Estimates for ideal, clean interfaces

Calculations on Pm-3m YZn(110) on Pm-3m Ti3AlC(100) with surrogate r2SCAN+rVV10 yield a work of separation of 2.66 J/m².

With surrogate r2SCAN+rVV10, we obtain for tetragonal RbN3(001)/hexagonal GaS(0001) a work of separation of 0.16 J/m².

Calculations on cubic ErAs(100)/hexagonal ScB2(10-11) with surrogate r2SCAN+rVV10 yield a work of separation of 1.67 J/m².

Calculations on cubic V(100)/cubic ScSe(100) with surrogate r2SCAN+rVV10 yield a work of separation of 1.87 J/m².

With surrogate r2SCAN+rVV10, we obtain for Zn(0001) on SnO(001) (litharge structure) (remark: this method failed a lab check: a work of adhesion's change between two substrates) a work of separation of 0.41 J/m².

Calculations on C2/c ZnSiO3(100) on Ibam SiS2(100) with surrogate r2SCAN+rVV10 yield a work of separation of 0.29 J/m².

Calculations on cubic LaMg3(111)/rhombohedral NaRhO2(10-14) with surrogate r2SCAN+rVV10 (remark: this method failed a lab check: work of separation) yield a work of separation of 2.42 J/m².

With surrogate r2SCAN+rVV10, we obtain for tetragonal Nb21S8(100)/orthorhombic BaBr2(001) (remark: this method failed a lab check: work of separation) a work of separation of 0.9 J/m².

Calculations on orthorhombic ZrSi(010)/orthorhombic Mo2C(010) with surrogate r2SCAN+rVV10 yield a work of separation of 3.72 J/m².

With surrogate r2SCAN+rVV10, we obtain for the interface between Ag(001) and LaOBr(001) (remark: this method failed a lab check: a work of adhesion's change between two substrates) a work of separation of 0.43 J/m².

With surrogate r2SCAN+rVV10, we obtain for Pm-3m ScRh3(111) on Cmc21 Zn2PN3(100) (remark: this method failed a lab check: work of separation) a work of separation of 2.18 J/m².

Calculations on Pm-3m LiTl(100) on Fd-3m Y2Ti2O7(100) with surrogate r2SCAN+rVV10 (remark: this method failed a lab check: work of separation) yield a work of separation of 1.38 J/m².

With surrogate r2SCAN+rVV10, we obtain for Fm-3m Au(110) on Pm-3m BaNbO3(110) a work of separation of 1.62 J/m².

With surrogate r2SCAN+rVV10, we obtain for monoclinic InNbO4(010)/orthorhombic Sn2S3(001) a work of separation of 0.4 J/m².

With surrogate r2SCAN+rVV10, we obtain for rhombohedral Ba2BiSbO6(01-12)/cubic PbSe(110) a work of separation of 0.87 J/m².

Calculations on W(111) (Im-3m)/orthorhombic BaCu2S2(001) with surrogate r2SCAN+rVV10 (remark: this method failed a lab check: work of separation) yield a work of separation of 3.6 J/m².